Calculated results with some random noise added

crystal; symmetry; case; method; remark; result
wurtzite gallium(III) nitride; P6₃mc; Fe–vacancy complex (Fe_Ga–Vac_Ga); approximate hybrid DFT (HSE06); -; transition level above valence band (+1/0) 0.56 eV
CaF2; Fm-3m; Y on Ca's site next to Y on Ca's site; approximate hybrid DFT (HSE06); the host may rearrange around Y_Ca–Y_Ca(0); transition level above valence band (+2/0) 8.32 eV
cubic diamond (carbon); -; vacancy–H complex (Vac_C–Hᵢ); approximate hybrid DFT (HSE06); -; transition level above valence band (-1/-2) 4.36 eV
InGaZnO4; P2/m; W on In's site next to a vacancy of Zn, an ordered alloy; approximate hybrid DFT (HSE06); -; transition level above valence band (+1/0) 2.85 eV
HfZrO4; Pc; Al on Hf's site next to F on O's site, an ordered alloy; approximate hybrid DFT (HSE06); -; transition level above valence band (+1/0) 0.86 eV
baddeleyite (zirconium oxide); -; N–F complex (N_O–Fᵢ); approximate hybrid DFT (HSE06); "N_O–F_i(+3) can rearrange into a lower defect; the host may rearrange around N_O–F_i(+3); N_O–F_i(0) can rearrange into a lower defect; N_O–F_i can rearrange into a lower defect"; transition level above valence band (+3/0) 2.03 eV
bixbyite indium sesquioxide; Ia-3; Zn–Zn complex (Zn_In–Zn_In); approximate hybrid DFT (HSE06); "the host may rearrange around Zn_In–Zn_In(+2); the host may rearrange around Zn_In–Zn_In(+1)"; transition level above valence band (+2/+1) 0.29 eV
cubic zinc(II) selenide; -; Li–vacancy complex (Li_Zn–Vac_Se); approximate hybrid DFT (HSE06); -; transition level above valence band (+1/-1) 1.71 eV